Within ML-r²SCAN shifted to the HSE06 gap, tetragonal AlAgTeS3O10 (P4/nmm, no. 129) is found to have a direct optical absorption coefficient α at λ = 589 nm of 0 per μm.

hexagonal Y(OH)3 (P6_3/m, no. 176) was studied in ML-r²SCAN, where its zero-point energy equals 166 meV/atom.

Within ML-r²SCAN, orthorhombic Gd2YSbO7 (C222, no. 21) is found to have a phonon free energy at 298 K of 31 meV/atom.

Within ML-r²SCAN, trigonal TbAlCu3P13 (P-3m1, no. 164) is found to have a solar absorptance of an opaque sample of 59 %.

triclinic C15H19IN2O4S2 (P1, no. 1) was studied in ML-r²SCAN+rVV10, where its crystal density equals 1.8 g cm⁻³.

Y4ScAlRu3Au3 (Amm2) was studied in ML-r²SCAN, where its free-carrier plasma energy without interband screening equals 3.2 eV.

monoclinic CaNiRh2O5 (P2_1/m, no. 11) was studied in ML-r²SCAN, where its estimated minimum direct band gap equals 1.2 eV.

tetragonal Mn6O2F13 (P4_12_12, no. 92) was studied in ML-r²SCAN+U and HSE06, where its ionic dielectric constant equals 4.2.

monoclinic Cr2TiMg4 (C2/m, no. 12) was studied in ML-r²SCAN, where its smallest principal plasma frequency equals 1.9 eV.

tetragonal Ca4SbAsO (I4mm, no. 107) (300 K) was studied in ML-r²SCAN+rVV10, where its mode-heat-capacity-weighted average anharmonic linewidth as a percentage of frequency equals 2.6.

hexagonal SnZr2Ga6 (P6/mmm, no. 191) was studied in ML-r²SCAN, where its universal anisotropy index A^U equals 0.5.

Zr6RuIn (R-3) was studied in ML-r²SCAN, where its cohesive energy per atom equals 5.6 eV atom⁻¹.

monoclinic Li2Sc7Ag7S15 (C2/c, no. 15) was studied in ML-r²SCAN, where its formation enthalpy with spin-orbit coupling equals -1.4 eV atom⁻¹.

Within ML-r²SCAN, TmAuZn (Pnma) is found to have an imaginary part of the dielectric constant due to interband transitions at 0.75 eV of 60.

Within ML-HSE, monoclinic Al4SnSe7 (Pc, no. 7) is found to have an estimated direct band gap with SOC of 3.3 eV.

Within ML-r²SCAN, Tl2Au2CrSe4 (C2/m) is found to have a cohesive energy per atom of 3.1 eV atom⁻¹.